ML-hybrid DFT (HSE06) predicts that the (100) face of Pb2Ca3O7 in Cmc2_1 (from the bulk band edges) has an ionization energy of 5.7 eV.

ML-DFT (r2SCAN) predicts that Cs12FeRu3F28 in Immm has a shear modulus of 9 GPa.

ML-DFT (r2SCAN) predicts that the ScPd/GaAs(110) interface has an interface energy of 0.0 J/m².

ML-r2SCAN+rVV10 predicts that non-crystalline SbPSe (atomic ratio Sb:P:Se = 28:7:65) (remark: a learned potential made the glass) has a Young's modulus of 19 GPa.

ML-r2SCAN with HSE06 band edges gives the Nb3In/ZnS(110) interface (remark: this method failed a lab check) an electron barrier of 1.4 eV.

ML-DFT (r2SCAN) gives BaZr(BO3)2 in P-31c an electronic permittivity by r2SCAN of 3.2.

ML-DFT (r2SCAN) predicts that PdMo3Fe3Ti2O18 in Cm has an electron effective mass of 8 electron masses.

ML-r2SCAN+rVV10 with HSE06 band edges gives rutile-structured MgF2(101) with a Ru(0001) overlayer an electron barrier of 3.4 eV.

ML-r2SCAN+U and HSE06 predicts that FeNaF6 in R-3 has a static dielectric constant of 4.9.

ML-r2SCAN+rVV10 predicts that the (100) surface of BiZnAlSe4 in P4/nnc has an ionization energy of 6.2 eV.

ML-DFT (r2SCAN) gives the W2B/c-BN(110) interface an interface energy of 4.5 J/m².

ML-DFT (r2SCAN) gives TiTlCsO3 in C2 a formation energy of -2.3 eV per atom.

ML-DFT (r2SCAN) gives the (0001) surface of Nb5Sn3 in P63/mcm a work function of 3.7 eV.

ML-HSE06 with spin–orbit coupling predicts that the In0.125Al0.8125Ga0.0625Sb/InAlAs (In fraction 0.9375) heterojunction, strained to GaAs (001) (remark: this method failed a lab check) has a hole barrier from the first layer into the second of 0.6 eV.

ML-DFT (r2SCAN) gives the (110) face of Ni4CaSr in F-43m an adsorption energy of H by r2SCAN of -1.0 eV.

ML-r2SCAN+rVV10 predicts that non-crystalline GaSe (atomic ratio Ga:Se = 27:73) (remark: a learned potential made the glass) has a Young's modulus of 22 GPa.

ML-DFT (r2SCAN) predicts that In2ZnCsP3 in Ama2 (remark: without LO-TO splitting) has a highest zone-center phonon of 335 cm⁻¹.

ML-r2SCAN with hybrid band edges predicts that Ga2AsP covered by a-Sm2O3 (remark: a learned potential made the glass; this method failed a lab check; 4f levels left out) has an electron barrier of 1.2 eV.

ML-DFT (r2SCAN) gives CuNi6Co5 in P-62m a plasma frequency of 6.0 eV.

ML-DFT (r2SCAN) predicts that the (001) face of FeNa5O4 in Pbca has an adsorption energy of S by r2SCAN of -1.0 eV.

ML-DFT (r2SCAN) gives Sn2Ti3C2 in P-3m1 an estimated band gap of 0.0 eV.

ML-DFT (r2SCAN) predicts that the (10-11) surface of Pb3Se2 in P63/mmc has a work function of 3.8 eV.

ML-DFT (r2SCAN) gives KNaLaNbO5 in P4/nmm a bulk modulus of 79 GPa.

ML-DFT (r2SCAN) predicts that the (10-10) surface of GaGe2As in R3m (from the bulk band edges) has an ionization energy of 4.6 eV.

ML-r2SCAN+U predicts that the (011) face of MgMoO4 (magnesium molybdate) in Cmcm has an ionization energy of 8.2 eV.

ML-r2SCAN+rVV10 gives the (001) surface of Cs4GaAlBi4 in Pnma an ionization energy of 2.7 eV.

ML-r2SCAN+U and PBEsol+U gives LiFeAsO4 (lithium iron(II) arsenate) in Pnma a static dielectric constant of 10.

ML-r2SCAN+rVV10, quasi-harmonic to first order predicts that In2Y13 in P-4n2 has a mean linear thermal expansion at 300 K by r2SCAN of 10 10⁻⁶/K.

ML-r2SCAN with HSE06 band edges predicts that an In vacancy in In2Ag2SeS3 in C2 (at the defect's most favorable μ limit) (remark: further charges may be stable) has a formation energy with Fermi level in mid gap of 2.5 eV.

ML-DFT (r2SCAN) predicts that InBa2SbO6 in P2_1/c has an estimated band gap of 2.0 eV.

ML-r2SCAN, quasi-harmonic to first order gives PdNi3 in Pm-3m a mean linear thermal expansion at 300 K by r2SCAN of 13 10⁻⁶/K.

ML-r2SCAN+rVV10 with HSE06 band edges gives a film of PdGa(100) [P2_13] on Zn2SiO4(21-31) [R-3] (remark: this method failed a lab check) an electron barrier of 1.7 eV.